Machine-learning estimates, not calculations

formula; theory; remark; work of separation [J/m²]
Imm2 Cu2SnTe3(121) on Pm-3m YPd3(111); ML-predicted r2SCAN+rVV10; -; 2
Mg(0001)/NiGe(011) (MnP type) interface; ML-predicted r2SCAN+rVV10; this method has passed no lab check, and failed one on pairs that react; 1.92
Pt2Si(100) [I4/mmm] grown on TiB(101) [Pnma]; ML-predicted r2SCAN+rVV10; -; 4.5
P4/nmm PaAs2(001) on Fd-3m YRh2(100); ML-predicted r2SCAN+rVV10; -; 2.69
Al(001)/NbSi2(0001) (C40 type) interface; ML-predicted r2SCAN+rVV10; this method has passed no lab check, and failed one on pairs that react; 2.83
W2C(010) [Pbcn] grown on Pt2Ge(10-10) [P-62m]; ML-predicted r2SCAN+rVV10; -; 4.05
I4/mmm Hf3Te2(001) on Fm-3m ThP(100); ML-predicted r2SCAN+rVV10; -; 0.68
ScGe2(001) [Cmcm] grown on Cu2WS4(001) [I-42m]; ML-predicted r2SCAN+rVV10; this method failed a lab check: work of separation; 0.51
Pt3Ge(112) [I4/mcm] grown on ZrB2(10-11) [P6/mmm]; ML-predicted r2SCAN+rVV10; -; 4.08
Cu3VS4(100) [P-43m] grown on Ca2Al2O5(110) [Ima2]; ML-predicted r2SCAN+rVV10; -; 1.09
FeSn(0001) [P6/mmm] grown on Si(100) [Fd-3m]; ML-predicted r2SCAN+rVV10; this method failed a lab check: work of separation; 2.84
NbIr(100) [P4/mmm] grown on NbRu(101) [P4/mmm]; ML-predicted r2SCAN+rVV10; -; 5.02
Pt5Se4(001) [P21/c] grown on Nb2GaC(10-10) [P63/mmc]; ML-predicted r2SCAN+rVV10; -; 1.68
InTe(111) [Fm-3m] grown on AlP(110) [F-43m]; ML-predicted r2SCAN+rVV10; this method failed a lab check: work of separation; 0.73
Fm-3m CaF2(110) on R3c BiAlO3(11-20); ML-predicted r2SCAN+rVV10; -; 1.18
MoC(11-20) [P-6m2] grown on PdGa(100) [P213]; ML-predicted r2SCAN+rVV10; -; 3.26
Fm-3m Ir(110) on Fm-3m Co2FeSi(111); ML-predicted r2SCAN+rVV10; -; 5.5
P6/mmm LaZn5(0001) on Fm-3m Mg2Si(111); ML-predicted r2SCAN+rVV10; this method failed a lab check: work of separation; 1.3
Cu2GeTe3(101) [Imm2] grown on Ir3Si(001) [I4/mcm]; ML-predicted r2SCAN+rVV10; -; 2.75
YSi2(001) [I41/amd] grown on Sc5Ge3(10-10) [P63/mcm]; ML-predicted r2SCAN+rVV10; -; 2.58
GaAs(100) [F-43m] grown on Ga2AsP(100) [P-4m2] [zincblende (110)]; ML-predicted r2SCAN+rVV10; -; 1.12
I-4 Zr3Te(110) on Fm-3m MgSe(100); ML-predicted r2SCAN+rVV10; this method failed a lab check: work of separation; 1.73
P4/nmm Bi2OS2(001) on Imma Zn2SnO4(001) [spinel (100)]; ML-predicted r2SCAN+rVV10; -; 0.74
RuAl(110) on SnO2(110) (rutile structure); ML-predicted r2SCAN+rVV10; this method failed a lab check: a work of adhesion's change between two substrates; 2.32
Pm-3m LiTl(111) on Ibam SiSe2(010); ML-predicted r2SCAN+rVV10; this method failed a lab check: work of separation; 0.51
Al(111) [Fm-3m] grown on SnNb2O6(100) [C2/c]; ML-predicted r2SCAN+rVV10; this method failed a lab check: work of separation; 0.53
Im-3m V(100) on Cmcm SrSn(111); ML-predicted r2SCAN+rVV10; -; 2.04
ZrPtGe(101) [Pnma] grown on Ti4O5(101) [I4/m]; ML-predicted r2SCAN+rVV10; -; 3.38
FeSn(10-10) [P6/mmm] grown on K3Bi(0001) [P63/mmc]; ML-predicted r2SCAN+rVV10; this method failed a lab check: work of separation; 0.68
PaN(111) [Fm-3m] grown on GeO2(101) [P42/mnm]; ML-predicted r2SCAN+rVV10; this method failed a lab check: work of separation; 7.09
GaAs(110) [F-43m] grown on ThOSe(001) [P4/nmm]; ML-predicted r2SCAN+rVV10; -; 0.24
PdGe(101) [Pnma] grown on CuI(110) [F-43m]; ML-predicted r2SCAN+rVV10; this method failed a lab check: work of separation; 0.92